lanthanum tristannide/N-terminated diamond(110) stack by ML-r2SCAN → specific interfacial energy 4.69 J m⁻²
palladium monosilicide/zinc selenide (001) stack by ML-r2SCAN → specific interfacial energy 0.91 J m⁻²
CrCo2Ga/α-Ga2O3(0001) stack by ML-r2SCAN → specific interfacial energy 1.99 J m⁻²
LaGa2 on Ga2AsSb(110) by ML-r2SCAN → specific interfacial energy 0.33 J m⁻²
Pd5B2/silicon(110) stack, with interfacial Li by ML-r2SCAN → specific interfacial energy -0.25 J m⁻²
calcium monosilicide/zinc oxide (0001) stack by ML-r2SCAN → specific interfacial energy -3.49 J m⁻²
Hf2Au on GaN(0001) by ML-r2SCAN → specific interfacial energy -0.23 J m⁻²
hafnium/indium arsenide (110) stack by ML-r2SCAN → specific interfacial energy -0.72 J m⁻²
dinickel germanide/gallium antimonide (100) stack by ML-r2SCAN → specific interfacial energy 0.91 J m⁻²
chromium/silicon(110) stack by ML-r2SCAN → specific interfacial energy 0.91 J m⁻²
Zr2Ga on AlN(000-1) by ML-r2SCAN → specific interfacial energy 1.51 J m⁻²
OsB2 on Cd2SeTe(001) by ML-r2SCAN → specific interfacial energy 1.75 J m⁻²
NbAu2/SiGe(100) stack by ML-r2SCAN → specific interfacial energy 0.96 J m⁻²
Ru2B3 on BeTe(110) by ML-r2SCAN → specific interfacial energy 1.41 J m⁻²
tungsten mononitride/beryllium telluride (110) stack by ML-r2SCAN → specific interfacial energy -0.93 J m⁻²
Ni3Sn4/cadmium sulfide (0001) stack by ML-r2SCAN → specific interfacial energy 0.69 J m⁻²
potassium/β-Ga2O3(100) stack by ML-r2SCAN → specific interfacial energy -1.24 J m⁻²
platinum dialuminide/6H-SiC(000-1) stack by ML-r2SCAN → specific interfacial energy 1.87 J m⁻²
magnesium/cadmium selenide (000-1) stack by ML-r2SCAN → specific interfacial energy -1.25 J m⁻²
Yb3Ge5/SiGe(110) stack by ML-r2SCAN → specific interfacial energy 0.68 J m⁻²
Mg3La/SiGe(100) stack by ML-r2SCAN → specific interfacial energy -0.40 J m⁻²
ScB12 on β-Ga2O3(-201) by ML-r2SCAN → specific interfacial energy -1.25 J m⁻²
Ru2B3 on InGaAs2(001) by ML-r2SCAN → specific interfacial energy 1.35 J m⁻²
MgIn/silicon(110) stack by ML-r2SCAN → specific interfacial energy 0.72 J m⁻²